Task: estimate the ML-r²SCAN, without spin-orbit coupling, averaged at 300 K, over all directions result for YCrS3 (space group Pnma, no. 62).
Answer: mean hole mass 0.87 mₑ

Task: estimate the ML-r2SCAN result for LaZnO2 (space group P21/c).
Answer: hole mass 0.91 m_e